1. a-SiO₂/a-HfO₂ interface with Ta–Po oxide interlayer (cation ratio 75:25): ML-r²SCAN (remark: a learned potential made the glass; this method failed a lab check; the HfO2 is largely crystalline) shift in threshold voltage -0.675 V
2. LaBiZnS3 (P21/m): ML-r²SCAN ε(0) 25.4
3. IrTe₂/ML PdS₂ junction: ML-r2SCAN+rVV10 with HSE06 band edges (remark: this method failed a lab check) n-SBH 0.95 eV
4. (112) tetragonal Mg₂PtIn surface (P4/mmm): ML-r²SCAN surface energy γ 0.84 J/m²
5. hexagonal Yb₃Ta₇CoIr₁₄ (P6/mmm): ML-r²SCAN G 114 GPa
6. Sr2CoGe2O7 (C2/c): ML-r2SCAN+U electron effective mass m* 0.43 m0
7. RbO(011) [Immm] on a P(010) [Cmce] substrate: ML-r2SCAN+rVV10 with HSE06 band edges barrier height for holes going from RbO to P -0.59 eV
8. tetragonal MnP₃O₉ (P4₂mc): ML-HSE high-frequency dielectric constant 2.67